{"compound": "Ba0.5Pb0.5Hf0.5Sn0.5O3–BaSnO3 heterointerface, (001) orientation, at the in-plane lattice constant of Ba0.5Pb0.5HfO3", "method": "an ML model of a dielectric-dependent hybrid with spin–orbit coupling", "remark": "this method failed a lab check", "valence-band edge of Ba0.5Pb0.5Hf0.5Sn0.5O3 above that of BaSnO3 [eV]": 0.62}
{"compound": "amorphous Sn53Ga31W16 oxide", "method": "ML-r2SCAN+rVV10", "remark": "a learned potential made the glass", "formation energy per atom [eV per atom]": -1.89}
{"compound": "MgBGaTe4", "space_group": "I-4, No. 82", "system": "at 300 K", "method": "ML-r2SCAN+rVV10", "isotopically pure κ_ph [W/mK]": 5.1}
{"compound": "RaTe6IrCl7", "space_group": "R-3c, No. 167", "method": "ML-HSE06", "clamped-ion dielectric permittivity ε(∞)": 5.83}
{"compound": "ML InSe in contact with HfTe2", "method": "ML-r2SCAN+rVV10 with HSE06 band edges", "remark": "this method failed a lab check", "Schottky barrier height for electrons [eV]": 0.81}
{"compound": "Ba2LaGa3", "space_group": "Fmmm", "method": "ML-r²SCAN", "ħω_p [eV]": 2.03}
{"compound": "HfCoB4", "space_group": "Cmmm", "system": "neutral Hf vacancy, Hf-rich", "method": "ML-r²SCAN", "energy of formation [eV]": 3.82}
{"compound": "CuS2", "space_group": "R3m, No. 160", "system": "(12-32) slab", "method": "ML-r²SCAN", "surface energy σ [J/m^2]": 0.30}
{"compound": "Co3BeGe3C19N20", "space_group": "Pbca, No. 61", "method": "ML-r²SCAN", "clamped-ion dielectric permittivity ε(∞)": 2.91}
{"compound": "MgPd2Ba", "space_group": "Fm-3m", "method": "ML-r²SCAN", "room-temperature resistivity [uOhm cm]": 22.7}
{"compound": "Gd3Ga5O12(110) (Ia-3d)/Hf5Al3N(10-10) (P63/mcm)", "method": "ML-r2SCAN+rVV10", "remark": "this method failed a lab check", "work of separation [J/m^2]": 3.07}
{"compound": "FeCrGe", "space_group": "P-62m, No. 189", "method": "ML-r2SCAN, quasi-harmonic to first order", "direction-averaged linear expansion coefficient α_L(300 K) computed with the r2SCAN functional [ppm/°C]": 14.6}